K2Pt8Ge (space group Amm2) by ML-DFT (PBEsol) => formation energy from the elements -0.2 eV/atom
NaGdSi2O6 (space group P-1) by ML-r2SCAN meta-GGA => shear modulus 48 GPa
amorphous Ge29As24Se47 by ML-r2SCAN meta-GGA (remark: a learned potential made the glass) => static dielectric constant 12
bilayer CuI2 by ML-r²SCAN+rVV10 (remark: this method failed a lab check) => separation work 0.24 J/m2